Surrogate-model predictions

Compound; Method; Remark; W_sep [J/m^2]
P-6m2 WC(11-20) on R-3m Th3N4(0001); surrogate r2SCAN+rVV10; this method failed a lab check: work of separation; 2.6
R-3m KDyS2(10-14) on F-43m GaSb(110); surrogate r2SCAN+rVV10; -; 0.4
film of tetragonal Ga2AsP(112) [zincblende (110)] on cubic Mg2Si(110); surrogate r2SCAN+rVV10; -; 1.1
film of CsCl-type YAg(111) on rutile-type IrO2(100); surrogate r2SCAN+rVV10; -; 6.1
Cu(111) on Nb2C(01−12) (anti-CdI2 structure); surrogate r2SCAN+rVV10; this method has passed no lab check, and failed one on pairs that react; 3.1
Pnma PtGe(001) on Cmcm ZrSi2(001); surrogate r2SCAN+rVV10; -; 2.1
film of face-centered cubic Au(111) on orthorhombic MgTi2O5(001); surrogate r2SCAN+rVV10; this method failed a lab check: work of separation; 0.7
P4/mmm MnPd(110) on R-3m PtTe(0001); surrogate r2SCAN+rVV10; -; 1.5
film of hexagonal Sr(0001) on trigonal CaI2(0001); surrogate r2SCAN+rVV10; this method failed a lab check: work of separation; 0.3
Al3Sc(111)/C(110) (diamond type) stack; surrogate r2SCAN+rVV10; this method failed its lab check; 4
film of hexagonal ZnO(10-10) on cubic BaSe(100); surrogate r2SCAN+rVV10; -; 0.9
Pm-3m MgAg(110) on P2/c ZnWO4(110); surrogate r2SCAN+rVV10; this method failed a lab check: work of separation; 1.5
film of cubic Fe3O4(110) on TaN(11-20) (P-6m2); surrogate r2SCAN+rVV10; -; 2.9
Pm-3m PdCu3(110) on Pm-3m TiIr3(110); surrogate r2SCAN+rVV10; -; 5.1
film of B1 HoS(100) on B1 MgO(100); surrogate r2SCAN+rVV10; this method failed a lab check: work of separation; 0.6
Pnnm NiSb2(101) on P4/mmm TaRu(101); surrogate r2SCAN+rVV10; -; 2.8
film of rhombohedral B(10-11) on quartz-type AlAsO4(0001); surrogate r2SCAN+rVV10; -; 3
film of B2 SmRh(100) on rhombohedral KYS2(0001); surrogate r2SCAN+rVV10; this method failed a lab check: work of separation; 0.8
film of β-Co(110) on tetragonal Pt2Si(101); surrogate r2SCAN+rVV10; -; 3.8
film of monoclinic Gd3BiO3(001) on B1 MgO(100); surrogate r2SCAN+rVV10; -; 0.6
film of tetragonal WB(001) on β-Co(110); surrogate r2SCAN+rVV10; -; 4.5
P63/mmc Ti2GaN(0001) on I4/mmm K2MgH4(001); surrogate r2SCAN+rVV10; this method failed a lab check: work of separation; 0.5
film of hexagonal Pt2Ge(10-11) on tetragonal Sn(100); surrogate r2SCAN+rVV10; -; 2.4
film of trigonal SrSb2O6(10-11) on rhombohedral KErS2(0001); surrogate r2SCAN+rVV10; -; 0.4